These calculated values have been blurred a little, so none is exact.

For the Al0.25Ga0.75N/GaN(0001) heterojunction with an interfacial Cu interstitial (2.85×10¹⁴ atoms/cm²), we find the approximate DFT (r2SCAN) segregation energy from bulk GaN to be -0.08 eV.
Modelling diffusion of the Cu_Zn-V_Zn complex in ZnSe (zinc(II) selenide) (charge state -3) (remark: The guest and the vacancy have formal charges of one sign, so they may repel, and be kept together only by the definition) with approximate DFT (r2SCAN), one finds that the highest saddle-point energy for solute jumps is 1.5 eV.
The short answer is that the approximate r2SCAN with HSE06 band edges Schottky barrier height for holes for the HfN/Ge (110) interface (remark: this method failed its lab check) is -0.5 eV.
With exchange and correlation described by approximate hybrid DFT (HSE06), the pairing energy (isolated defects minus complex) for neutral defects for the (C_N + H_i) complex in sinoite (disilicon dinitride oxide) is about 4.47 eV.
What does approximate HSE06 with spin–orbit coupling give for the change in n-type Schottky barrier height of C for Ge in plane 2 (site 3, with 2 Ge and 2 Si as neighbours) at a contact of amorphous Ti0.62(Si,Ge)0.38 on Si0.5Ge0.5, sample 1? about -0.1 eV.
Going by approximate HSE06 with spin–orbit coupling, the hole barrier from GaSb into In0.4375Ga0.5625As for the GaSb/InGaAs (In content 43.75%) interface, (001) orientation, at the in-plane lattice constant of InAs0.4375P0.5625 should be 0.58 eV.
The table lists the approximate r2SCAN with HSE06 band edges Schottky barrier height for holes for a crystalline HfTiN2 gate on amorphous HfSiO4, with 2 interfacial O atoms per nm² (remark: a learned potential made the glass; doubtful) as about 4.9 eV.
For GaSe on PdSe2, the electron barrier from PdSe2 into GaSe at the approximate r2SCAN+rVV10 with HSE06 band edges level of theory is 0.30 eV.
Approximate HSE06 with spin–orbit coupling | sample 1 of Si0.5Ge0.5 contacted by amorphous Ti0.50(Si,Ge)0.50 with the Si atom at site 1 of plane 3 (adjacent to 2 Ge and 2 Si) replaced by As | change in n-type Schottky barrier height | about -0.60 eV
In approximate DFT (r2SCAN), the grain boundary segregation free energy associated with palladium in iridium at 500 K is about -0.36 eV.
